We used a machine-learned model to estimate what the named method would give for every value below; these are not calculations or measurements. Some random noise has been added.

Result for GeO2 (P42/mnm) containing a vacant Ge site and the Zn interstitial as nearest neighbours, estimated HSE06 level, neutral-pair binding energy: about 9.12 eV.
For Mo(110) in contact with KCl(001) (rock salt structure) across an interface containing 4.6 atoms/nm² of Cl (remark: this method failed a lab check: a work of adhesion's change between two substrates), we find the estimated r2SCAN+rVV10 work of separation after relaxation to be 0.27 J/m2.
The estimated r2SCAN functional places the relaxed separation work for NiAl(110) on Ni2B(112) (CuAl2 structure) with 5.3e14 atoms/cm² of F trapped beneath the film (remark: not checked against measurements) at 1.3 J/m².
The table lists the estimated HSE06 pair stabilization energy (energy saved by combining two neutral defects into a neutral complex) for the P_Ge substitutional defect and Pd at a site normally held by Si on neighbouring sites in SiGe as about 2.3 eV.
Estimated HSE06 pair binding strength (energy by which the neutral pair lies below its separate neutral constituents) for Na at an interstitial site captured by the V_Hf defect in monoclinic HfO2: about 7.0 eV.
Evaluating the binding energy (neutral pair relative to its separate neutral parts, positive if bound) for one Ti atom in an interstitial position with a single Ag atom replacing Si as its nearest neighbour in ZrSiO4 with estimated HSE06 gives 9.22 eV.
For the pair binding strength (energy by which the neutral pair lies below its separate neutral constituents) for the Bi_Ge substitutional defect directly beside the Ru_i defect in SiGe, ordered as zinc blende (the real alloy is random), the estimated HSE06 value is 0.37 eV.
In the estimated HSE06 description of the Na_Ge substitutional defect next to interstitial Zr in SiGe, the neutral binding energy (referenced to the two isolated neutral defects, positive if pairing is favoured) is 3.0 eV.
The estimated r2SCAN value of the work of adhesion (energy per area to part the interface into relaxed surfaces, leaving the impurity where the energy is lower) for Ta(110) in contact with corundum-type Al2O3(11-20) across an interface containing C at a dose of 1.1e15 cm^-2 (remark: not checked against measurements) is about 1.1 J/m2.
Applied to the Ga (α-gallium)/Si(110) interface with Ag at an interstitial site (remark: an idealized interface), estimated r2SCAN gives the interface segregation energy as -2.5 eV.
The estimated HSE06 number for the pair binding energy of the Bi_Si substitutional defect adjacent to one B atom in place of a host Si atom in SiGe (remark: all defects neutral) is about 1.65 eV.
For a system consisting of the ZrSi2/Ge(110) heterointerface hosting an extra vanadium atom between lattice sites (remark: an idealized interface), the estimated r2SCAN interface segregation energy (referenced to the dopant inside the semiconductor, negative if the best interface site attracts it) is about -3.2 eV.
Method: estimated r2SCAN; property: interfacial dopant segregation energy; structure: the LaSn3/Si(001) interface with the In-on-Si substitution (remark: an idealized interface); value: -1.9 eV.
